Hf5Ta2C3 [I4mm] by ML-r²SCAN => electron-phonon resistivity at 300 K 36 μΩ-cm
crystalline IrRu gate on ZrO2, interfacial oxygen 7 nm⁻² by ML-r²SCAN (remark: a learned potential made the glass) => unrelaxed work of adhesion 1.6 J m⁻²
Ba2HOI [Cmme] by ML-r²SCAN => clamped-ion permittivity ε_∞ computed with the r2SCAN functional 3.7
amorphous La54Al46 oxynitride with 33% N by ML-HSE06 (remark: a learned potential made the glass) => estimated band gap including tail states 3.5 eV
melt-quenched amorphous Si16.3La14.4Al7.2O55.8N6.2 by an ML model of a learned potential => density ρ 4.3 g/cc
YRh4ZnIn2 [P4/mmm], neutral vacant indium site, in the indium-rich limit by ML-r²SCAN => formation enthalpy 3.5 eV
monoclinic Sr2B2O5(001)/orthorhombic KCuO2(010) heterostructure by ML-r2SCAN+rVV10 with HSE06 band edges => VBO (Sr2B2O5 relative to KCuO2) -0.3 eV
SiO2/HfO2 (amorphous, dipole layer: Po oxide, cation dose: 10.9×10¹⁴/cm²) by ML-r²SCAN (remark: a learned potential made the glass; this method failed a lab check; the HfO2 is largely crystalline) => threshold voltage shift ΔV_th -0.84 V